formula	space group	functional	elastic constant C12 [GPa]
Rh2Zn4AlGe3	P-4m2	ML-r²SCAN	89
Sr3P7Ru3Pt3	P4/nmm	ML-r2SCAN+rVV10	99
Mg3Pd7Ga2	R-3m	ML-r²SCAN	93
C10H6O4Se4	P21/c	ML-r2SCAN+rVV10	10
Tb2CoGa8	P4/mmm	ML-r²SCAN	39
In5Mg	Cm	ML-r²SCAN	36
Sc3Mg2As4	R-3	ML-r2SCAN+rVV10	43
KUNpO6	P21/c	ML-r²SCAN	44
LiURuO6	P-31c	ML-r²SCAN	99
La2Mg6ZrSc3Au12	R-3m	ML-r²SCAN	72
La2AgAuSi2	P-6m2	ML-r²SCAN	69
ZrMoCr	Imma	ML-r²SCAN	89
Y2P2Pd5Au5	P21/m	ML-r²SCAN	112
FeNiP4O11	P4mm	ML-r2SCAN+U	65
Ag2CdSiSe3S	P1	ML-r2SCAN+rVV10	43
Np2CrHg2P2O14	C2221	ML-r2SCAN+U	66
CoNi10	C2/m	ML-r²SCAN	155
ordered Mg2.5Zn0.5Ta	I4/mmm	ML-r²SCAN	39
Ca4SiGe3	Pmm2	ML-r²SCAN	30
In2PdCuGe4	R-3m	ML-r²SCAN	64
C7H6CdN4S2	P2/c	ML-r2SCAN+rVV10	12
CsAlGeO4	Pna21	ML-r²SCAN	30
Th7ZrIn2Fe3Au8	P2/m	ML-r²SCAN	82
AgBi2GeTe4	P2/m	ML-r2SCAN+rVV10	42